Surrogate-model predictions

Si-I, Ni_i defect and Ag substituting for Si on neighbouring sites by ML-predicted HSE06 => equilibrium binding energy at the conduction band's bottom 0.87 eV